Machine-learning estimates, not calculations

With estimated r²SCAN+rVV10, we obtain for R-3m Bi(01-12) on Pm-3m ScRh3(111) a work of separation of 2.49 J/m².
Calculations on Nb3Te(111) on SrTa2O6(101) with estimated r²SCAN+rVV10 (remark: this method failed a lab check: work of separation) yield a work of separation of 1.66 J/m².